Output of a DFT surrogate for known or invented materials (not first-principles results).

When amorphous zinc-germanium-tellurium-selenium (21 at.% Zn, 9 at.% Ge, 25 at.% Te and 45 at.% Se) is calculated with ML-r2SCAN+rVV10 (remark: a learned potential made the glass), the energy of formation from the elements is -0.25 eV atom⁻¹.
When a cubic Cu2O(111)/tetragonal OsAl2(101) junction is calculated with ML-r2SCAN+rVV10 (remark: this method failed a lab check), the ideal work of separation (W_sep) is 3.12 J m-2.